# Values estimated by a neural network for materials that may not exist (not simulated directly)

[ML-r2SCAN+rVV10] CsAmSe2 (R-3m): dip reflectance = 15 %
[ML-r2SCAN+rVV10] CaSb2 (I4122): calculated density = 4.9 g/cm³
[ML-r2SCAN+rVV10 shifted to the HSE06 gap] Ca2SnSe3 (Immm): refractive index n in the crystallographic c direction at λ = 589 nm = 3.0
[ML-DFT (r2SCAN)] Hf3Zn4Ga4 (Immm): elastic tensor component C11 = 206 GPa
[ML-DFT (r2SCAN)] ScRuNiGa (F-43m): solar absorptance of an opaque sample = 45 %
[ML-DFT (r2SCAN)] YAg2F (P-6m2): plasma frequency along the direction where it is lowest = 2.1 eV
[ML-DFT (r2SCAN)] MoNi6V (P4/mmm): tensile modulus = 262 GPa
[ML-r2SCAN+rVV10] Zr2W (P-3m1): magnetization M = 0.00 μ_B/atom
[ML-DFT (r2SCAN)] Ba2Ti3V3Cu4Ru3Rh9 (P4/nmm): imaginary part of the interband dielectric function at 3 eV = 20
[ML-DFT (r2SCAN)] CaIrCuGe2 (I-4m2): cohesive energy including spin-orbit coupling = 4.5 eV atom⁻¹
[ML-r2SCAN+U] Ca2CoSnO6 (P2_1/c): elastic tensor component C66 = 88 GPa
[ML-r2SCAN+rVV10] P6H6Cl2CuN4 (P-1): splitting between the top valence band and the next same-spin band = 0.09 eV
[ML-r2SCAN+rVV10 with HSE06 band edges] ScAsSe3 (Pnma), Mg replacing Sc, under the most favorable growth conditions for the defect (remark: further charges may be stable): formation energy in the +1 charge state with the Fermi level at the valence band maximum = 0.8 eV
[ML-DFT (r2SCAN)] Sc4GeRhCS (I4/mmm): reflectivity (633 nm) = 45 %
[ML-DFT (r2SCAN)] La2Bi4Te9 (C2): hydrostatic piezoelectric strain coefficient (magnitude) = 7.0 pC/N
[ML-DFT (r2SCAN)] AcSn3Ir4O13 (P-3m1): DOS(E_F) = 0.22 per eV per atom